{"compound": "AgTcO4 (001) [I41/a] covered by Zn2SnO4 (011) [Imma] [spinel (111)]", "method": "ML-r2SCAN+rVV10", "shortest interfacial contact distance [Å]": 1.99}
{"compound": "NiSi2 (110) [Fm-3m] covered by Cu2SnS3 (010) [Cc]", "method": "ML-r2SCAN+rVV10", "shortest interfacial contact distance [Å]": 2.24}
{"compound": "AlSb (110) [F-43m] covered by BAs (110) [F-43m], lattice match 2", "method": "ML-r2SCAN+rVV10", "shortest interfacial contact distance [Å]": 2.19}
{"compound": "Cu3NbSe4 (100) [P-43m] covered by LiF (100) [Fm-3m]", "method": "ML-r2SCAN+rVV10", "shortest interfacial contact distance [Å]": 1.98}
{"compound": "SnO2 (100) [P42/mnm] covered by VIr3 (111) [Pm-3m]", "method": "ML-r2SCAN+rVV10", "shortest interfacial contact distance [Å]": 1.84}
{"compound": "Fm-3m Rb2S(111) on I4/mmm Ba4Sb2O(001)", "method": "ML-r2SCAN+rVV10", "shortest interfacial contact distance [Å]": 3.18}
{"compound": "ZrRh3 (111) [Pm-3m] covered by Ag (111) [Fm-3m]", "method": "ML-r2SCAN+rVV10", "shortest interfacial contact distance [Å]": 2.73}
{"compound": "SiO2 (10-10) [P3221] covered by PtSi (011) [Pnma], lattice match 2", "method": "ML-r2SCAN+rVV10", "shortest interfacial contact distance [Å]": 1.60}
{"compound": "NbN (100) [Fm-3m] covered by SnSb2Te4 (0001) [R-3m]", "method": "ML-r2SCAN+rVV10", "shortest interfacial contact distance [Å]": 2.98}
{"compound": "LiC (011) [Immm] covered by CdCl2 (0001) [R-3m]", "method": "ML-r2SCAN+rVV10", "shortest interfacial contact distance [Å]": 2.84}
{"compound": "F-43m BAs(111)B on I-43m Pd16S7(110)", "method": "ML-r2SCAN+rVV10", "shortest interfacial contact distance [Å]": 1.99}
{"compound": "Fm-3m Rh(111) on Pnnm OsAs2(010)", "method": "ML-r2SCAN+rVV10", "shortest interfacial contact distance [Å]": 2.36}
{"compound": "GaSb (100) [F-43m] covered by CsCl (100) [Pm-3m]", "method": "ML-r2SCAN+rVV10", "shortest interfacial contact distance [Å]": 2.55}
{"compound": "Pm-3m FeCo(110) on Fm-3m NaF(100)", "method": "ML-r2SCAN+rVV10", "shortest interfacial contact distance [Å]": 2.23}
{"compound": "Cu (111) [Fm-3m] covered by PtGe2 (101) [Pnnm], lattice match 4", "method": "ML-r2SCAN+rVV10", "shortest interfacial contact distance [Å]": 2.35}
{"compound": "V3S (100) [I-42m] covered by Bi2Te3 (0001) [R-3m]", "method": "ML-r2SCAN+rVV10", "shortest interfacial contact distance [Å]": 2.65}
{"compound": "BiTaO4 (010) [Pnna] covered by PrHg (111) [Pm-3m]", "method": "ML-r2SCAN+rVV10", "shortest interfacial contact distance [Å]": 2.27}
{"compound": "KAuO2 (011) [Pmmm] covered by PdCu3 (111) [Pm-3m]", "method": "ML-r2SCAN+rVV10", "shortest interfacial contact distance [Å]": 1.99}
{"compound": "I4/mcm TlSe(100) on F-43m AlSb(100)", "method": "ML-r2SCAN+rVV10", "shortest interfacial contact distance [Å]": 2.33}
{"compound": "CoGa (110) [Pm-3m] covered by Bi3Se4 (0001) [R-3m]", "method": "ML-r2SCAN+rVV10", "shortest interfacial contact distance [Å]": 2.34}
{"compound": "Fd-3m ZrMo2(111) on F-43m ZnS(110)", "method": "ML-r2SCAN+rVV10", "shortest interfacial contact distance [Å]": 2.43}
{"compound": "YOF (01-12) [R-3m] covered by CuAl (11-2) [C2/m], lattice match 2", "method": "ML-r2SCAN+rVV10", "shortest interfacial contact distance [Å]": 1.81}
{"compound": "Bi2O2Se (103) [I4/mmm] covered by Pt (111) [Fm-3m]", "method": "ML-r2SCAN+rVV10", "shortest interfacial contact distance [Å]": 2.13}
{"compound": "P42/mnm SnO2(110) on P63/mmc Al5C3N(0001)", "method": "ML-r2SCAN+rVV10", "shortest interfacial contact distance [Å]": 1.86}
{"compound": "CdSe (110) [F-43m] covered by NbAs2 (20-1) [C2/m]", "method": "ML-r2SCAN+rVV10", "shortest interfacial contact distance [Å]": 2.54}
{"compound": "TaN (10-11) [P-62m] covered by Li2Te (110) [Fm-3m]", "method": "ML-r2SCAN+rVV10", "shortest interfacial contact distance [Å]": 1.98}
{"compound": "P3121 Te(10-10) on Amm2 BaTiO3(100)", "method": "ML-r2SCAN+rVV10", "shortest interfacial contact distance [Å]": 2.65}
{"compound": "Cm AlGa3N4(010) [wurtzite (11-20)] on P-31m BaSb2O6(10-11)", "method": "ML-r2SCAN+rVV10", "shortest interfacial contact distance [Å]": 1.80}
{"compound": "PbSe (111) [Fm-3m] covered by HfSi2 (010) [Cmcm]", "method": "ML-r2SCAN+rVV10", "shortest interfacial contact distance [Å]": 2.63}
{"compound": "CoSi2 (110) [Fm-3m] covered by Zr5Si3 (10-10) [P63/mcm]", "method": "ML-r2SCAN+rVV10", "shortest interfacial contact distance [Å]": 2.43}
{"compound": "SiO2 (101) [P41212] covered by Re (10-11) [P63/mmc]", "method": "ML-r2SCAN+rVV10", "shortest interfacial contact distance [Å]": 2.04}
{"compound": "Pnnm InS(101) on 4H SiC(10-10)", "method": "ML-r2SCAN+rVV10", "shortest interfacial contact distance [Å]": 2.05}